# A fitted model's guesses for possibly hypothetical materials

With ML-r2SCAN+rVV10, we obtain for ScPtBi (space group P-6m2) an estimated band gap of 0.0 eV.

Calculations on LaY2Al15Cr6 (space group Pm) with ML-r2SCAN yield a free-carrier plasma frequency of 1.6 eV.

Calculations on Y2BeO4 (space group Pnma) (temp. 300 K) with ML-r2SCAN yield a k_L (no isotope scattering) of 4 W/m-K.

Calculations on the (511) surface of WHf2 (space group Cmmm) with ML-r2SCAN yield a specific surface energy of 2.2 J/m^2.

Calculations on a film of ScAlN2 (010) [Pmc21] [wurtzite (10-10)] on La2Zr2O7 (110) [Fd-3m] with ML-r2SCAN+rVV10 (remark: this method failed a lab check) yield a W_sep of 1.5 J/m^2.

Calculations on ScHfAu4 (space group C2/m) with ML-r2SCAN yield a G of 56 GPa.

With ML-r2SCAN, we obtain for SrZr2P2 (space group P3m1) an estimated band gap of 0.0 eV.

With ML-r2SCAN+rVV10 with HSE06 band edges, we obtain for an Ag (100) contact to single-layer h-BN (remark: this method failed a lab check) a φ_Bn of 2.5 eV.

With ML-r2SCAN+rVV10, we obtain for a film of Sr3P2O8 (01-12) [R-3m] on CaIr2P2 (10-10) [P3221] (remark: this method failed a lab check) a W_sep of 1.0 J/m^2.

Calculations on MoSi3 on an a-HfO2 substrate with ML-r2SCAN (remark: a learned potential made the glass) yield a work of separation W_sep without relaxation of 1.7 J/m^2.

Calculations on a BeTe (110) [F-43m]/Na2PtO2 (001) [Immm] junction with ML-r2SCAN+rVV10 with HSE06 band edges yield a valence band offset E_v(BeTe) − E_v(Na2PtO2) of -1.1 eV.

Calculations on a-Al2O3-SiO2-HfO2 (29.7 mol% HfO2 and 29 mol% Al2O3, balance SiO2) with ML-r2SCAN+rVV10 (remark: a learned potential made the glass) yield an elastic modulus of 113 GPa.

Calculations on amorphous Si50As26Ni24 oxide with ML-r2SCAN+rVV10 (remark: a learned potential made the glass) yield a gravimetric density of 3.1 g/cm^3.

Calculations on a-Si0.55Al0.17Ca0.16B0.12OxNy (N/(N+O) = 0.28) with ML-r2SCAN (remark: a learned potential made the glass) yield a static relative permittivity of 7.2.

Calculations on Sr2ZrTi(ScO3)4 (space group R-3) with ML-r2SCAN yield an electronic part of the relative permittivity at the r²SCAN level of 4.1.

Calculations on AlCl3 (space group Pm-3m) with ML-r2SCAN yield an optical dielectric constant of 3.1.

With ML-r2SCAN, we obtain for the (0001) surface of LiSr3TaO6 (space group R-3c) (from the bulk band edges) an E_vac − E_VBM of 4.3 eV.

With ML-DD-RSH-CAM, we obtain for Cu on Pt's site in K2PtF6 (space group Fm-3m) (remark: further charges may be stable) an acceptor ionization energy (0/-1) of 4.6 eV.

Calculations on a film of LuS (100) [Fm-3m] on ScTbSn (110) [F-43m] with ML-r2SCAN+rVV10 (remark: this method failed a lab check) yield a W_sep of 1.4 J/m^2.

Calculations on SnGe2S6 (space group C2/c) with ML-r2SCAN yield a G of 14 GPa.

Calculations on interstitial As in tetrarooseveltite (BiAsO4) (at the chemical potential limit most favorable to the defect) with ML-r2SCAN with HSE06 band edges (remark: further charges may be stable) yield a ΔH_f (E_F = E_VBM + E_g/2) of 3.2 eV.

With ML-r2SCAN+rVV10, we obtain for Ag3TePt3Se12 (space group P-4m2) an estimated band gap of 0.0 eV.

Calculations on a-Hf0.78Lu0.12La0.1O1.89 with ML-r2SCAN with HSE06's shift (remark: a learned potential made the glass; this method failed a lab check) yield an estimated E_Tauc of 5.5 eV.

Calculations on a film of SrS (100) [Fm-3m] on BaNiO3 (11-20) [P63/mmc] with ML-r2SCAN+rVV10 (remark: this method failed a lab check) yield a W_sep of 0.8 J/m^2.

With ML-r2SCAN+U, we obtain for Sr3Co2O4Cl2 (space group I4/mmm) an effective mass of electrons of 3 m_0.

With ML-HSE06, we obtain for Co incorporated on the Ti sublattice in In2Ti2O7 (space group P-1) (remark: further charges may be stable) an acceptor ionization energy (0/-1) of 1.3 eV.

Calculations on a-TiO2-Ta2O5-Nb2O5 (23.2 mol% Ta2O5 and 9.3 mol% Nb2O5, balance TiO2) with ML-r2SCAN+rVV10 (remark: a learned potential made the glass) yield an elastic modulus of 100 GPa.

With ML-r2SCAN+rVV10 with HSE06 band edges, we obtain for a TaSe2 contact to single-layer BiOCl (remark: this method failed a lab check) a φ_Bn of 0.9 eV.

Calculations on C7H9NbO2 (space group P-1) with ML-r2SCAN+rVV10 yield an effective mass of electrons of 9 m_0.

Calculations on a film of RbBr (100) [Fm-3m] on BeSe (110) [F-43m] with ML-r2SCAN+rVV10 (remark: this method failed a lab check) yield a W_sep of 0.1 J/m^2.

Calculations on a-SiO2-La2O3-SrO-TiO2 (26.2 mol% SrO, 19 mol% La2O3 and 8.3 mol% TiO2, balance SiO2) with ML-r2SCAN (remark: a learned potential made the glass) yield a formation energy per atom of -3.3 eV per atom.

With ML-RPBE, we obtain for ZrSe2O (001) (space group P21/m) an E_ads(H) from RPBE of 0.5 eV.